A fitted model's guesses for known or invented materials (not simulated directly)

SiZrAlOx glass (Si:Zr:Al = 53:32:15) / ML-r²SCAN with HSE06's shift (remark: a learned potential made the glass; this method failed a lab check) / predicted band gap energy by the Tauc method 5.72 eV